# Estimates from a network trained on simulations (not calculations)

CsNaB2Cl8 (space group P-3) by ML-r2SCAN+rVV10 -> shear modulus G 7.0 GPa
MnRh3NiAl5(11-20) surface (space group R3m, no. 160) by ML-r2SCAN -> work function 4.77 eV
Zn4Ga4Se5S5 (space group P21212, no. 18) by ML-r2SCAN+rVV10 -> κL (avg., isotopically pure, 300 K, r2SCAN-BTE) 8.5 W/(m·K)
TlCuTe2 (space group P21/c), neutral Cu vacancy, Cu-rich by ML-r2SCAN+rVV10 -> formation energy 0.18 eV